crystal  space group  functional  remark  result
YAl on a-SiO2  -  ML-r2SCAN  a learned potential made the glass  work per unit area to separate the interface without relaxation 2.41 J/m2
V3Co  Cmcm  ML-r2SCAN  -  incompressibility 202 GPa